{"formula": "ZnPt2", "sg": "P-3m1", "xc": "ML-HSE06", "predicted band-gap energy [eV]": 0.00}
{"formula": "Cu₃Au(111) on ZrC(001)", "xc": "ML-r²SCAN+rVV10", "remark": "this method failed a lab check", "ideal work of separation [J m⁻²]": 2.30}
{"formula": "Co₆₂Fe₂₁P₁₇ metallic glass", "xc": "ML-r²SCAN", "remark": "a learned potential made the glass", "dens. [g/cm³]": 7.98}
{"formula": "Fm-3m CoSi2(111) on P63mc PbI2(0001)", "xc": "ML-r²SCAN+rVV10", "remark": "this method failed a lab check", "ideal work of separation [J m⁻²]": 0.26}
{"formula": "Sr2CuInSe3S", "sg": "P4/nmm", "case": "(100) surface, from the bulk band edges", "xc": "ML-r²SCAN", "VBM depth below vacuum [eV]": 4.47}
{"formula": "Li₂Na₃ReO₆", "sg": "C2/m", "xc": "ML-HSE06", "remark": "without LO-TO splitting", "highest phonon wavenumber at q = 0 (without LO–TO splitting) [cm⁻¹]": 794}
{"formula": "I-42m Cu2CdGeTe4(001) on Fm-3m ThO2(110)", "xc": "ML-r²SCAN+rVV10 with HSE06 band edges", "band offset VBM(Cu₂CdGeTe₄) − VBM(ThO₂) [eV]": 2.39}
{"formula": "Pt₂AuSn₂", "sg": "C2/m", "xc": "ML-r²SCAN", "plasma frequency [eV]": 5.60}
{"formula": "TaC(100) contact to arsenene monolayer", "xc": "ML-r²SCAN+rVV10", "unrelaxed W_sep [J m⁻²]": 0.93}
{"formula": "HfTi₇Co₂N₃O₄", "sg": "F4̄3m", "xc": "ML-r²SCAN", "bulk modulus [GPa]": 231}
{"formula": "Mg₃CuNi₂F₁₂", "sg": "C222", "xc": "ML-HSE06, on the structure from r²SCAN+rVV10", "high-frequency dielectric constant (HSE06)": 2.13}
{"formula": "CaYSi₂", "sg": "I4₁/amd", "xc": "ML-r²SCAN+rVV10, from the Fermi surface", "mean intraband plasma frequency [eV]": 2.50}
{"formula": "Li₅CuNi₃Si₃O₁₂(010) surface", "sg": "Pc", "xc": "ML-BEEF-vdW, on RPBE's structures", "E_ads(H) from BEEF-vdW [eV]": -0.08}
{"formula": "Ca₆P₁₄N₁₆O₁₇", "sg": "P4̄2m", "xc": "ML-r²SCAN", "high-frequency relative permittivity": 3.14}
{"formula": "Sn₂Sb₂Te₂Se₃", "sg": "P3̄m1", "xc": "ML-r²SCAN", "bulk modulus [GPa]": 27.3}
{"formula": "Ag(110) contact to h-BN monolayer", "xc": "ML-r²SCAN+rVV10 with HSE06 band edges", "remark": "this method failed a lab check", "ΦBn [eV]": 2.31}
{"formula": "GaN(0001̄)–Ti₃SiC₂ interface", "xc": "ML-r²SCAN", "interface energy E_int [J m⁻²]": -1.46}
{"formula": "ZnCo₂AgPd₁₀", "sg": "Fm3̄m", "xc": "ML-GGA-PBEsol", "formation energy per atom [eV/atom]": -0.04}
{"formula": "Li₄NiGeO₆(101̄) surface", "sg": "C2", "case": "from the bulk band edges", "xc": "ML-r²SCAN+U", "VBM depth below vacuum [eV]": 6.49}
{"formula": "Li₂SnS₂(0001) surface", "sg": "P3̄m1", "xc": "ML-r²SCAN+rVV10", "VBM depth below vacuum [eV]": 3.75}
{"formula": "Ge(110)–ZrNi interface", "xc": "ML-r²SCAN", "interface energy E_int [J m⁻²]": -0.13}
{"formula": "Gd on ZnS(110)", "xc": "ML-r²SCAN", "interface energy E_int [J m⁻²]": -4.24}
{"formula": "P63/mmc Be(0001) on Ibam Ba2ZnAs2(010)", "xc": "ML-r²SCAN+rVV10 with HSE06 band edges", "remark": "this method failed a lab check", "ΦBn [eV]": 0.64}
{"formula": "B₄C (boron carbide)", "sg": "R3̄m", "case": "C-site Al, in the growth limit that most favours this defect", "xc": "ML-r²SCAN with HSE06 band edges", "remark": "further charges may be stable", "ΔHf (EF = E_VBM + Eg/2) [eV]": 0.45}
{"formula": "GaAs₀.₈₁₂₅Sb₀.₁₈₇₅/In₀.₆₂₅Ga₀.₃₇₅As₀.₈₁₂₅Sb₀.₁₈₇₅ heterostructure, (001) orientation, at the in-plane lattice constant of GaP₀.₈₁₂₅Sb₀.₁₈₇₅", "xc": "ML-HSE06 + SOC", "remark": "this method failed a lab check", "band offset CBM(In₀.₆₂₅Ga₀.₃₇₅As₀.₈₁₂₅Sb₀.₁₈₇₅) − CBM(GaAs₀.₈₁₂₅Sb₀.₁₈₇₅) [eV]": -0.46}
{"formula": "Ac2LaB3Te6O3", "sg": "P1", "xc": "ML-r²SCAN+rVV10", "predicted band-gap energy [eV]": 1.27}
{"formula": "BiSbAs₂", "sg": "Pm", "xc": "ML-r²SCAN+rVV10", "predicted band-gap energy [eV]": 0.00}
{"formula": "2L-TbOBr", "xc": "ML-r²SCAN+rVV10", "remark": "this method failed a lab check", "W_sep [J m⁻²]": 0.270}
{"formula": "NaTaS₃", "sg": "R3̄", "xc": "ML-HSE06", "predicted band-gap energy [eV]": 2.35}
{"formula": "Sn(101) contact to ZrNCl monolayer", "xc": "ML-r²SCAN+rVV10", "unrelaxed W_sep [J m⁻²]": 0.26}
{"formula": "Tb₃CuIrS₇", "sg": "P6₃", "xc": "ML-r²SCAN", "CBM effective mass [m_0]": 2.8}
{"formula": "Zr10Nb3Bi3W2O38", "sg": "Pmma", "xc": "ML-HSE06", "predicted band-gap energy [eV]": 3.29}